The following values are all machine-learning estimates of the named functional's results, rather than calculations or measurements. Some random noise has been added.

The interstitial trapping energy (energy before capture minus energy after, neutral charge states throughout) for the Ta_i defect attached to a complex of one vacancy and three Zn on adjoining lattice sites in Ge, according to ML-predicted HSE, is 2.03 eV.
In the case of substitutional gallium on the silicon site paired with substitutional lanthanum on the germanium site (GaSi–LaGe) in zinc-blende Si₀.₅Ge₀.₅ (an ordered alloy), the binding energy (positive if they attract) (between neutral defects) from ML-predicted HSE is about 0.45 eV.
For the pairing energy (isolated defects minus complex) for neutral pair from neutral constituents for La on Ge's site next to interstitial Fe in diamond-cubic Ge (Fd-3m), the ML-predicted HSE value is 2.1 eV.
Estimated E_bind (neutral pair from neutral constituents, positive if bound) for the (Ruᵢ + N_Ge) complex in germanium (Ge) (ML-predicted HSE): 1.83 eV.
